## tetragonal Fe<sub>2</sub>CoAl<sub>4</sub> [I4/mmm]
ML-r2SCAN results
least unscreened plasma energy over polarisations: 2.26 eV